compound & space group & case & theory & remark & result \\
\hline
Pbcn AlTaO4 (010) with a P63/mmc BN (0001) overlayer & - & - & ML-r²SCAN+rVV10 with HSE06 band edges & - & VBO (BN − AlTaO4) 0.8 eV \\
Sr2La2Ni3AlSi4Tl12(20-1) surface & C2, #5 & - & ML-r2SCAN meta-GGA & - & surface formation energy 0.5 J m-2 \\
calcium gallium antimonide CaGaSb2 & P21/c, #14 & (001) facet & ML-r2SCAN meta-GGA & - & workfunction 4.1 eV \\
Se-Sb glass (10 at.% Sb, balance Se) & - & - & ML-r²SCAN+D3 & a learned potential made the glass & energy of formation (E_form) 0.1 eV per atom \\
LiAlSi2C & F-43m & - & ML-r²SCAN+rVV10 & - & bulk modulus K 116 GPa \\
cubic tricalcium dinitride & - & oxygen substitutional on nitrogen (O(N)) & ML-r²SCAN with HSE06 band edges & further charges may be stable & (0/+1) charge transition level above the VBM 2.1 eV \\
Ta (110) in contact with 4H-structured SiC (10−10) & - & - & ML-r²SCAN+rVV10 with HSE06 band edges & - & E_c − E_F at the interface 1.4 eV \\
I41/amd Sn (100)/P42/mnm MnF2 (110) & - & - & ML-r²SCAN+rVV10 with HSE06 band edges & this method failed a lab check & E_c − E_F at the interface 2.2 eV \\
Ti3Hf2Ge3O16 & Pmmm, #47 & - & ML-r2SCAN meta-GGA & - & bulk modulus K 234 GPa \\
Sn3Be2AsC4(001) surface & P2/m, #10 & - & ML-r2SCAN meta-GGA & - & workfunction 4.6 eV \\
amorphous Mo48Si46Zr6 oxide & - & - & ML-r²SCAN with HSE06's shift & a learned potential made the glass; this method failed a lab check & estimated band gap energy by the Tauc method 4.2 eV \\
Gd4GeO8 & Pnma, #62 & - & ML-r²SCAN+U and HSE06 & - & static k value 16 \\
Ti4GaC2S & P-6m2 & (21-31) surface & ML-RPBE & - & adsorption energy of atomic hydrogen at the GGA-RPBE level -0.8 eV \\
Ti0.51Lu0.47Si0.02O1.76 glass & - & - & ML-r²SCAN+rVV10 & a learned potential made the glass & formation energy relative to the pure elements -3.5 eV per atom \\
VBa2O3N & Cmcm, #63 & - & ML-HSE06 hybrid DFT & - & clamped-ion dielectric permittivity ε(∞) 4.7 \\
crystalline MoHfN2/amorphous Al2O3 & - & - & ML-r2SCAN meta-GGA & a learned potential made the glass & unrelaxed W_sep 1.9 J m-2 \\
Cu5V2O10 & P21/c & O vacancy & ML-r²SCAN with HSE06 band edges & further charges may be stable & (0/+1) charge transition level above the VBM 2.0 eV \\
amorphous Ga40Sn39In21 oxide & - & - & ML-r2SCAN meta-GGA & a learned potential made the glass & static dielectric constant 14 \\
ordered Mg0.125Zn0.875O & Cm, #8 & chlorine substitutional on oxygen (Cl(O)) & ML-HSE06 hybrid DFT & further charges may be stable & (0/+1) charge transition level above the VBM 2.8 eV \\
Pmc21 AlInN2(100) [wurtzite (11-20)] on P63/mmc CuAlO2(10-10) & - & - & ML-r²SCAN+rVV10 with HSE06 band edges & - & VBO (AlInN2 − CuAlO2) -0.1 eV \\
GaSe monolayer contacted by NbC (100) & - & - & ML-r²SCAN+rVV10 & - & unrelaxed work of adhesion 0.6 J m-2 \\
monolayer MoSi2N4 on Pt(100) & - & - & ML-r²SCAN+rVV10 with HSE06 band edges & this method failed a lab check & E_c − E_F at the interface 1.3 eV \\
Ni6CaSnB6O18 & R-3, #148 & - & ML-r2SCAN meta-GGA & without LO-TO splitting & maximum zone-center phonon frequency (no LO-TO splitting) 1367 cm-1 \\
Te0.94As0.06 glass & - & - & ML-r²SCAN+rVV10 & a learned potential made the glass & tensile modulus 19 GPa \\
InSe2 & C2/m & - & ML-r²SCAN+rVV10 & - & effective mass of electrons 0.19 m₀ \\
Cd2BaAsP(11-20) surface & P3m1, #156 & from the bulk band edges & ML-HSE06 hybrid DFT & - & IP 4.1 eV \\
K (110) in contact with AlPO4 (10−12) & - & - & ML-r²SCAN+rVV10 with HSE06 band edges & - & E_c − E_F at the interface 1.4 eV \\
largely disordered MgRu/amorphous ZrO2 & - & - & ML-r2SCAN meta-GGA & a learned potential made the glass & unrelaxed W_sep 3.7 J m-2 \\
Sr9Ag6Te2Pd8 & Pnnm, #58 & - & ML-r²SCAN+rVV10, from the Fermi surface & - & direction-averaged plasma frequency 2.2 eV \\
Be2GeO4 & Pnnm & - & ML-r²SCANh & - & static k value 11 \\
bilayer of InSiTe3 & - & - & ML-r²SCAN+rVV10 & this method failed a lab check & reversible work of separation per unit interface area 0.26 J m-2 \\
Hg2Sb3Cl(010) surface & C2/c, #15 & - & ML-r²SCAN+rVV10 & - & IP 5.2 eV \\